Estimated by a model fitted to DFT

According to surrogate HSE06, interstitial N with substitutional Y on the Ga site as its nearest neighbour in wurtzite GaN (remark: shallow levels aren't counted) has a transition level above valence band (+3/+2) of 0.09 eV. According to ML-estimated HSE06, the In_Hf-Si_Hf pair in HfZrO4 (Pc) (an ordered alloy) (remark: shallow levels aren't counted) has an energy of the +2/+1 transition above the valence band top of 0.43 eV.